Estimates for ideal, clean interfaces

{"formula": "P6/mmm ThNi2(0001) on I4/mmm Pt2Si(112)", "xc": "ML-r2SCAN+rVV10", "work of separation per unit area [J/m²]": 3.7}